# Properties predicted by machine learning (not first-principles results)

With ML-r2SCAN+U, we obtain for TaSnO₄ [P2/c] (at 300 K) an off-diagonal contribution to lattice thermal conductivity in percent of 7.3. Calculations on a film of cubic Ti₃AlN(110) on hexagonal MoTe₂(0001) with ML-r2SCAN+rVV10 yield a shortest interatomic distance across the interface of 2.72 Å. Calculations on IrPtGe₂ [Pmc2₁] with ML-DFT-r2SCAN yield a visible light transmittance of a 10 nm film of 23.2 %. With ML-DFT-r2SCAN, we obtain for RbNaCaGe17 [Pmmn] a Young's modulus of elasticity of 86 GPa. With ML-r2SCAN+rVV10, we obtain for P42/mnm MgF2(110) on Pnma GeSe(100) a shortest interatomic distance across the interface of 2.86 Å. With ML-DFT-r2SCAN, we obtain for Ni₂PtSn₆ [P-31m] an ε2 at 1.25 eV excluding the intraband (Drude) term of 36.6. With ML-DFT-r2SCAN, we obtain for Co₁₀AlB₃ [Fm-3m] a solar absorptivity of the opaque material of 38.0 %. Calculations on LiYCr₂O₈ [I-4m2] with ML-r2SCAN shifted to the HSE06 gap yield a n(0) of 2.12. Calculations on CdMnWO₆ [P4₂nm] with ML-r2SCAN+U yield a F_vib including zero-point energy at 200 K of 59.8 meV atom⁻¹. With ML-r2SCAN+rVV10 and r2SCAN, we obtain for Mg₃BeS₄ [Pmn2₁] a highest thickness coupling coefficient k_t² of 3.48 %. With ML-r2SCAN+rVV10 with HSE06 band edges, we obtain for Pm-3m Cu3Au(111) on Cm ScAl3N4(010) [wurtzite (11-20)] (remark: this method failed a lab check) a hole barrier height of 2.49 eV. Calculations on ZrTi₄Ni [P4/mmm] with ML-DFT-r2SCAN yield a σ_abs/V for a small spherical nanoparticle in water at λ = 700–1350 nm of 4.06 μm²/μm³. With ML-r2SCAN+rVV10, we obtain for Cs2GdYSe4 [P-3m1] a valence-band density-of-states effective mass of 1.96 m_e. Calculations on Nb₂Cr₂Mn₃ [C2/m] with ML-DFT-r2SCAN yield an ε2 at 1 eV excluding the intraband (Drude) term of 42.9. Calculations on La₂Ir₉Al₁₆ [Immm] with ML-DFT-r2SCAN yield an ε2 at 0.5 eV excluding the intraband (Drude) term of 51. Calculations on Sr vacancy in SrAs2O4 [Fd-3m] with ML-r2SCAN, against HSE06's band edges yield a trap depth of the deepest defect level, relative to the nearest band edge of 1.70 eV.